Properties predicted by machine learning for real and hypothetical materials:

When rhombohedral In6MoO12 (space group No. 148) is calculated with ML-r2SCAN, the orientation-averaged linear expansion coefficient α(300 K) is 9.5 ppm/°C.
When monoclinic SrTi10Zn2W2O29 (space group No. 7) is calculated with ML-r²SCAN+U, the orientation-averaged linear expansion coefficient α(300 K) is 7.2 ppm/°C.